Estimated by a model fitted to DFT

Crystal; Space group; System; Method; Result
diamond cubic Si; Fd-3m; copper interstitial beside a scandium atom occupying a silicon site; ML-estimated HSE06; binding energy (positive if they attract) (between neutral defects) 1.61 eV
monoclinic ZrO2; -; substitutional phosphorus on the oxygen sublattice paired with rhenium at a zirconium site; ML-estimated HSE06; stabilization energy of the pair in P_O(-1) + Re_Zr(0) → P_O–Re_Zr(-1) 0.77 eV
cubic InP; F-43m; titanium substituting for indium next to interstitial fluorine; estimated HSE06; binding energy at E_F = the conduction band's bottom 0.28 eV
beta-Ga2O3; C2/m; complex of B in place of one Ga atom and Ti replacing a Ga atom; estimated HSE06; binding energy (positive if they attract) (between neutral defects) 0.14 eV
A-La2O3; -; N_i defect and Be at an interstitial site side by side; ML-predicted HSE06; energy lowering upon pairing, Be_i(+2) + N_i(+3) → Be_i–N_i(+5) -0.36 eV
periclase (MgO); -; Ag-on-Mg substitution in the first coordination shell of substitutional Ge on the Mg site; estimated HSE06; fixed-charge binding energy for Ag_Mg(-1) + Ge_Mg(-1) → Ag_Mg–Ge_Mg(-2) -0.07 eV
Hf0.5Zr0.5O2 in hafnia's polar orthorhombic form, with Hf and Zr in alternate (001) planes; -; Te-on-O substitution as a nearest neighbour of Sb on the Zr sublattice; ML-HSE06; binding energy (positive if they attract) (Sb_Zr(+1) + Te_O(0) → Sb_Zr–Te_O(+1)) 0.63 eV
α-Al2O3; -; Sn substituting for Al next to a vacancy on the O site; surrogate HSE06; charge-conserving binding energy for Sn_Al(-1) + v_O(-2) → Sn_Al–v_O(-3) 2.55 eV
wurtzite GaN; -; nearest-neighbor pair of an extra, interstitial chromium atom and carbon at a nitrogen site; ML-predicted HSE06; energy released by the reaction C_N(-1) + Cr_i(+1) → C_N–Cr_i(0) 1.01 eV
crystalline InGaZnO4, with Ga and Zn ordered in rows; -; Na on In's site next to P on O's site; surrogate HSE06; binding energy with the Fermi level at mid-gap 3.16 eV
HfO2; Pca21; Mg on Hf's site next to P on O's site; surrogate HSE06; binding energy with pair and constituents neutral 4.38 eV
4H-SiC; P63mc; nearest-neighbor pair of an extra, interstitial N atom and a Li_i interstitial; ML-estimated HSE06; binding energy in the neutral charge state 3.03 eV
rutile GeO2; -; S on O's site next to a vacancy of O; ML-HSE06; defect-pair binding energy for S_O(0) + v_O(0) → S_O–v_O(0) 0.51 eV
zinc-blende GaSb; -; V_Sb vacancy next to a Cr atom at an interstitial site; ML-estimated HSE06; Fermi-level-dependent binding energy at the conduction band's bottom 1.51 eV
zinc-blende GaAs; -; Nb on Ga's site next to interstitial Mn; ML-HSE06; Fermi-level-dependent binding energy at the conduction band's bottom 0.55 eV
germanium; -; S on the Ge site next to Te in place of one Ge atom; ML-HSE06; association energy for S_Ge(0) + Te_Ge(+2) + 2 e⁻ → S_Ge–Te_Ge(0) 1.67 eV